La2Ag5Ga5 (Pmmm, no. 47), neutral Ga vacancy defect by ML-DFT (r2SCAN) => change of the net moment by a vacancy 0.000 μB
Mg2PdScAl4 (Amm2) by ML-DFT (r2SCAN) => resistivity times mean free path along worst axis 26.5 ×10⁻¹⁶ Ω m²
Ba2Al2O5 (Imma, no. 74), Si atom occupying an Al lattice site, in the growth that favours it most by ML-r2SCAN with HSE06 band edges (remark: further charges may be stable) => formation energy with Fermi level at valence band top (charge -1) 5.84 eV
Sr2Cu2TeO6Br2 (P2_1/c, no. 14) by ML-DFT (r2SCAN) => distance to the next conduction band of its spin 0.00 eV